Estimated by a model fitted to DFT

The Cu interstitial adjacent to Lu on the Si sublattice in α-quartz SiO2 was studied in estimated HSE06, where its binding energy in the neutral charge state equals 6.17 eV.

Substitutional C on the Si sublattice next to a Ti atom occupying a Si site in 4H-SiC [P63mc] was studied in ML-estimated HSE06, where its binding energy at E_F = the conduction band's bottom equals 0.26 eV.

Within ML-estimated HSE06, a complex of a Cu interstitial and an O atom at an interstitial site in α-Al2O3 (remark: shallow levels aren't counted) is found to have a 0/-1 thermodynamic level below the CBM of 4.11 eV.

Re at a site normally held by Hf as a nearest neighbour of a single In atom replacing Hf in monoclinic HfO2 [P21/c] was studied in surrogate HSE06, where its binding energy (positive if they attract) (In_Hf(-1) + Re_Hf(+2) → In_Hf–Re_Hf(+1)) equals 0.56 eV.

Interstitially diffusing W, q = +3 in bixbyite Y2O3 was studied in estimated r2SCAN, where its migration energy equals 2.17 eV.

Within ML-estimated HSE06, interstitial Co beside Se substituting for O in wurtzite BeO is found to have an association energy for Se_O(+1) + Co_i(+2) → Se_O–Co_i(+3) of -0.27 eV.

Within ML-estimated HSE06, a complex of a Cl atom occupying a S site and substitutional Ge on the Mo sublattice in 2H-MoS2 is found to have a binding energy for all-neutral constituents of 1.46 eV.

The 1NN complex of the Te-on-O substitution with Mg at a site normally held by Zr in HfZrO4 [Pc] (an ordered alloy) was studied in ML-estimated HSE06 (remark: shallow levels aren't counted), where its +4/+2 level, VBM-referenced equals 1.55 eV.

A complex of the Ge_Al substitutional defect and the Cl interstitial at nearest-neighbour separation in wurtzite AlN [P63mc] was studied in estimated HSE06, where its fixed-charge binding energy (q = 0) equals 0.8 eV.

The interstitial Se atom with charge +2 in GaN [P63mc] (wurtzite) was studied in ML-HSE06, where its migration barrier equals 1.23 eV.

The Se_Si-F_i complex in silicon was studied in ML-HSE06, where its binding energy of the neutral pair equals 1.52 eV.

A Fe atom at an interstitial site beside Cl on the O site in monoclinic ZrO2 was studied in ML-predicted HSE06, where its energy lowering upon pairing, Cl_O(-1) + Fe_i(-1) → Cl_O–Fe_i(-2) equals 0.64 eV.